The numbers that follow are not calculations or measurements: all are machine-learned estimates of what the specified method would give. Some random noise has been added.

As for the Ti interstitial at the boundary between Si(111) and a film of Ti2In5 (remark: an idealized interface), the interfacial dopant segregation energy with ML-estimated DFT-r2SCAN comes out at -1.23 eV.
Within the ML-estimated DFT-HSE06 approximation, the pair binding energy (neutral pair from neutral constituents, positive if bound) for a defect pair of bismuth on the oxygen site and lithium on the magnesium site in magnesia (MgO) takes the value about 1.5 eV.
With the ML-estimated DFT-r2SCAN functional, the best-site segregation energy (interface minus semiconductor interior) for the Pt interstitial located at the SiGe(001)/Ni3Si boundary (remark: an idealized interface) works out to about -2.4 eV.
What does ML-estimated DFT-r2SCAN give for the relaxed separation work of Bi(0001) deposited over S at a coverage of 2.17 ML on N-ended tungsten carbide-type TaN(10-12) (remark: not checked against measurements)? 0.0 J/m^2.
For the binding energy (positive if they attract) (between neutral defects) of a complex of Al substituting for Ge and vanadium at an interstitial site in zinc-blende Si0.5Ge0.5 (ordered alloy structure), ML-estimated DFT-HSE06 yields 1.39 eV.
The relaxed adhesion energy (work per area to split the interface, minimized over which surface keeps the impurity) obtained with ML-estimated DFT-r2SCAN for the Co(0001)/Y2SiO5(001) interface with F at a dose of 5.2e14 cm^-2 (remark: not checked against measurements) is 1.16 J/m^2.
The binding energy for neutral defects (positive if bound) for the Ru–Cd complex (Ruᵢ–Cd_Ge) in zinc-blende Si₀.₅Ge₀.₅ (chemically ordered alloy), according to ML-estimated DFT-HSE06, is 1.71 eV.
The ML-estimated DFT-HSE06 number for the pairing energy (neutral pair from neutral constituents, isolated defects minus complex) of Cr on Ge's site next to interstitial Zn in rutile GeO2 (P42/mnm) is about 3.0 eV.
ML-estimated DFT-r2SCAN | the Al(001)/ReB2(10-10) junction incorporating Zr impurities at 6.2e14 cm⁻² (remark: not checked against measurements) | film-substrate work of separation (including relaxation, with the impurity remaining on the surface where it is more stable) | 3.4 J/m^2
For the attachment energy (one extra neutral interstitial joining a neutral cluster, positive if bound) of an interstitial W atom bound to a dopant-vacancy complex of composition InV in α-Ge, ML-estimated DFT-HSE06 yields 2.9 eV.
The short answer is that the ML-estimated DFT-r2SCAN impurity-modified work of separation for the In(101)-on-Ta-ended tungsten carbide-type TaN(0001) interface carrying B at a dose of 4.5e14 cm^-2 (remark: not checked against measurements) is 3.05 J/m^2.
